Surrogate-model predictions

{"formula": "Ia-3 Dy2O3(110) on P-4m2 Si3Ge(112) [diamond structure (110)]", "xc": "estimated r²SCAN+rVV10", "interfacial work of separation [J/m²]": 2}
{"formula": "Fm-3m Ir(110) on P42/mnm IrO2(100)", "xc": "estimated r²SCAN+rVV10", "interfacial work of separation [J/m²]": 3.2}
{"formula": "cubic hafnium dodecaboride (100)/tetragonal Nb5Te4(110) junction", "xc": "estimated r²SCAN+rVV10", "interfacial work of separation [J/m²]": 1.4}
{"formula": "cubic SrHg(100)/cubic SrN2O6(100) junction", "xc": "estimated r²SCAN+rVV10", "remark": "this method failed a lab check: work of separation", "interfacial work of separation [J/m²]": 3.2}
{"formula": "ReO3-type scandium fluoride (100)/tetragonal Bi2OS2(001) junction", "xc": "estimated r²SCAN+rVV10", "interfacial work of separation [J/m²]": 0.5}
{"formula": "cubic Nb3Al2C(100)/silica(001) [I-42d] junction", "xc": "estimated r²SCAN+rVV10", "remark": "this method failed a lab check: work of separation", "interfacial work of separation [J/m²]": 2.7}
{"formula": "P-4m2 Ga2AsP(100) [zincblende (110)] on Cmcm Sr2Ta2O7(010)", "xc": "estimated r²SCAN+rVV10", "interfacial work of separation [J/m²]": 0.9}
{"formula": "I41/amd ThSiO4(100) on Pmn21 Ag3PS4(100)", "xc": "estimated r²SCAN+rVV10", "interfacial work of separation [J/m²]": 0.8}
{"formula": "α-Ti3AlC2(0001)/rhombohedral nickel subsulfide (10-11) junction", "xc": "estimated r²SCAN+rVV10", "interfacial work of separation [J/m²]": 3.7}
{"formula": "3C-Ag(110)/tetragonal Ba3TiS5(001) junction", "xc": "estimated r²SCAN+rVV10", "remark": "this method failed a lab check: work of separation", "interfacial work of separation [J/m²]": 0.8}
{"formula": "delafossite PtCoO2(0001)/tetragonal HfSiS(001) junction", "xc": "estimated r²SCAN+rVV10", "interfacial work of separation [J/m²]": 3.2}
{"formula": "monoclinic tantalum diantimonide (20-1)/tetragonal Cs2HgO2(110) junction", "xc": "estimated r²SCAN+rVV10", "remark": "this method failed a lab check: work of separation", "interfacial work of separation [J/m²]": 0.4}
{"formula": "cubic MgAg(110)/cubic argon(100) junction", "xc": "estimated r²SCAN+rVV10", "remark": "this method failed a lab check: work of separation", "interfacial work of separation [J/m²]": 0.2}
{"formula": "P3121 GeO2(10-10) on P63/mmc GaSe(0001)", "xc": "estimated r²SCAN+rVV10", "interfacial work of separation [J/m²]": 0.1}
{"formula": "cubic nickel monoaluminide (110)/cubic Pd3Sn(111) junction", "xc": "estimated r²SCAN+rVV10", "interfacial work of separation [J/m²]": 2.9}
{"formula": "P4/mmm CoPt(001) on Fd-3m ZnAl2O4(100)", "xc": "estimated r²SCAN+rVV10", "remark": "this method failed a lab check: work of separation", "interfacial work of separation [J/m²]": 2.5}
{"formula": "orthorhombic BiTi8O7(010)/cubic lithium telluride (111) junction", "xc": "estimated r²SCAN+rVV10", "remark": "this method failed a lab check: work of separation", "interfacial work of separation [J/m²]": 0.6}
{"formula": "rutile-type ruthenium dioxide (100)/tetragonal Ca4As2O(101) junction", "xc": "estimated r²SCAN+rVV10", "remark": "this method failed a lab check: work of separation", "interfacial work of separation [J/m²]": 1.8}
{"formula": "hexagonal titanium diboride (10-12)/CsCl-type YAg(110) junction", "xc": "estimated r²SCAN+rVV10", "interfacial work of separation [J/m²]": 3.3}
{"formula": "Ca(001) on SiO2(111) (α-cristobalite structure)", "xc": "estimated r²SCAN+rVV10", "remark": "this method failed a lab check: a work of adhesion's change between two substrates", "interfacial work of separation [J/m²]": 1.5}
{"formula": "trigonal calcium magnesium nitride (10-11)/K2NiF4-type Ba2ZrS4(001) junction", "xc": "estimated r²SCAN+rVV10", "interfacial work of separation [J/m²]": 0.6}
{"formula": "rock-salt niobium nitride (100)/antifluorite sodium oxide (110) junction", "xc": "estimated r²SCAN+rVV10", "remark": "this method failed a lab check: work of separation", "interfacial work of separation [J/m²]": 1.2}
{"formula": "orthorhombic vanadium monoboride (010)/trigonal CaMg2As2(10-11) junction", "xc": "estimated r²SCAN+rVV10", "remark": "this method failed a lab check: work of separation", "interfacial work of separation [J/m²]": 1.8}
{"formula": "fcc copper(111)/trigonal calcium metaantimonate (10-11) junction", "xc": "estimated r²SCAN+rVV10", "remark": "this method failed a lab check: work of separation", "interfacial work of separation [J/m²]": 1.5}